Estimates, from a fitted model

Columns: ML-estimated Debye temperature [kelvin]; ML-estimated highest optical phonon frequency [meV]; ML-estimated thermal conductivity [W/(m K)]
Mo$_{0.7}$Co$_{1.3}$: 479, 39, 18.7
GdLuTlPd: 176, 19, 13.3
YbCS2: 245, 130, 3.50
GePd$_{2}$Sc: 264, 28, 9.8
C0.94N0.06: 949, 220, 72
Al$_{3}$Sc$_{0.82}$Zr$_{0.18}$: 554, 43, 39.4
Ti$_{3}$Co: 364, 38, 7.2
VCRu2: 503, 63, 20.6
indium(II) bromide: 113, 29, 1.12
O$_{0.08}$Mo$_{0.92}$N$_{0.86}$: 597, 81, 16.1
Cr$_{2}$SiCo: 561, 43, 11.2
SiMo$_{6}$Ir$_{6}$: 375, 41, 13.7
BaAsSe$_{3}$: 178, 35, 0.69
Ba0.4Sr0.6Cd3 (space group P63/mmc): 194, 19, 16.3
GdGe2Au2 (space group No. 139): 211, 30, 18.8
NaCa$_{4}$Bi$_{3}$O: 204, 43, 4.25